# Machine-learning estimates for real and hypothetical materials (not simulated directly)

Q: What does ML-r²SCAN give for Ge2AsSe2 (R-3m)?
A: The estimated E_gap is 0.00 eV.